Estimates for ideal, clean interfaces

crystal	method	remark	result
P6/mmm YGa2 (0001)/P4/mmm BaNb4O6 (001)	ML-r2SCAN+rVV10	-	work per unit area to separate the interface into two free surfaces 2.13 J/m^2
Pm-3m LaMg (110)/Pn-3m SiC2N4 (100)	ML-r2SCAN+rVV10	this method failed a lab check: work of separation	work per unit area to separate the interface into two free surfaces 2.22 J/m^2
Fm-3m yttrium dihydride (110)/R3m Sb2TeSe2 (0001)	ML-r2SCAN+rVV10	this method failed a lab check: work of separation	work per unit area to separate the interface into two free surfaces 1 J/m^2
Pmn21 TaIrTe4(001) on P4/nmm CuMnAs(100)	ML-r2SCAN+rVV10	-	work per unit area to separate the interface into two free surfaces 0.9 J/m^2
I4/mcm titanium diantimonide (101)/Fm-3m silver (100)	ML-r2SCAN+rVV10	-	work per unit area to separate the interface into two free surfaces 1.6 J/m^2
Pt3Sn (111)/ruthenium monosilicide (110) interface	ML-r2SCAN+rVV10	this method has passed no lab check, and failed one on pairs that react	reversible work per unit area to separate the interface into two free surfaces 3.17 J/m^2
Im-3m Nb(110) on Pnma ThS2(001)	ML-r2SCAN+rVV10	this method failed a lab check: work of separation	work per unit area to separate the interface into two free surfaces 2.48 J/m^2
P63/mmc hafnium (0001)/I-42d CuBS2 (101)	ML-r2SCAN+rVV10	this method failed a lab check: work of separation	work per unit area to separate the interface into two free surfaces 3.06 J/m^2
Pmn21 tungsten ditelluride (001)/P21/m tantalum triselenide (10-1)	ML-r2SCAN+rVV10	-	work per unit area to separate the interface into two free surfaces 0.26 J/m^2
Pm-3m PrMg (111)/P-3m1 titanium diselenide (0001)	ML-r2SCAN+rVV10	-	work per unit area to separate the interface into two free surfaces 1.96 J/m^2
Fm-3m magnesium germanide (110)/I4/mcm rubidium azide (001)	ML-r2SCAN+rVV10	-	work per unit area to separate the interface into two free surfaces 0.66 J/m^2
Fm-3m strontium selenide (100)/R-3m Bi2GeTe4 (0001)	ML-r2SCAN+rVV10	-	work per unit area to separate the interface into two free surfaces 0.3 J/m^2
thallium (0001)/WC-ended ditungsten carbide (110) interface	ML-r2SCAN+rVV10	this method has passed no lab check, and failed one on pairs that react	reversible work per unit area to separate the interface into two free surfaces 1.73 J/m^2
Cmcm ScSi(111) on P6/mmm HfB2(0001)	ML-r2SCAN+rVV10	-	work per unit area to separate the interface into two free surfaces 3.84 J/m^2
Pm-3m YbHg (110)/Pm-3m VTc (111)	ML-r2SCAN+rVV10	-	work per unit area to separate the interface into two free surfaces 2.79 J/m^2
Im-3m vanadium (100)/I4/mmm Y2BiO2 (103)	ML-r2SCAN+rVV10	-	work per unit area to separate the interface into two free surfaces 2.19 J/m^2
P-4m2 InGaP2 (100) [zincblende (110)]/Cmcm strontium pyrotantalate (010)	ML-r2SCAN+rVV10	-	work per unit area to separate the interface into two free surfaces 0.85 J/m^2
Ima2 Ba2In2O5(100) on F-43m InP(100)	ML-r2SCAN+rVV10	-	work per unit area to separate the interface into two free surfaces 3.95 J/m^2
P213 iron monosilicide (100)/Pnma GaO2H (100)	ML-r2SCAN+rVV10	-	work per unit area to separate the interface into two free surfaces 1.04 J/m^2
Pnma SrNbO3 (010)/Fm-3m scandium monosulfide (100)	ML-r2SCAN+rVV10	-	work per unit area to separate the interface into two free surfaces 1.71 J/m^2
P-62m tantalum nitride (10-11)/Pmmn Cu3Al (001)	ML-r2SCAN+rVV10	-	work per unit area to separate the interface into two free surfaces 2.38 J/m^2
R-3c magnesium carbonate (10-14)/R-3c scandium borate (10-14)	ML-r2SCAN+rVV10	-	work per unit area to separate the interface into two free surfaces 1.92 J/m^2
I4/mcm pentavanadium trisilicide (110)/I4/mmm Ca4As2O (001)	ML-r2SCAN+rVV10	this method failed a lab check: work of separation	work per unit area to separate the interface into two free surfaces 1.45 J/m^2
Pm-3m iron rhodium (110)/Pnma platinum silicide (101)	ML-r2SCAN+rVV10	-	work per unit area to separate the interface into two free surfaces 3.27 J/m^2